K2Li2Th2Cl3F9 [Cm, monoclinic] by ML-r2SCAN shifted to the HSE06 gap + SOC => onset of direct absorption at 1 per μm 6.90 eV
La2CuMnO6 [C2/m] by ML-r2SCAN+U => Debye temperature of the mean phonon frequency 595 K